Learned estimates of DFT results (not first-principles results).

At the ML-DD-RSH-CAM level, a Te vacancy (VTe) in Li2CdSnTe2Se2 in No. 5 (remark: further charges may be stable) shows a transition level ε(-1/0) measured from the VBM of 2.2 eV. According to ML-r2SCAN with HSE06 band edges, a F vacancy (VF) in silver zinc fluoride (AgZn2F5) in No. 63 (remark: further charges may be stable) has a transition level ε(0/+1) measured from the VBM of 2.9 eV. According to ML-HSE, non-crystalline silicon magnesium strontium oxynitride (Si0.49Mg0.37Sr0.14O0.792N0.465) (remark: a learned potential made the glass) has an estimated band gap (tail states included) of 4.0 eV. According to an ML model of a dielectric-dependent hybrid with spin–orbit coupling, SrZr0.25Ti0.75O3/Ba0.5Sr0.5TiO3 on PbHfO3(001) (remark: this method failed a lab check) has a conduction band lineup (Ba0.5Sr0.5TiO3 measured from SrZr0.25Ti0.75O3) of -0.2 eV.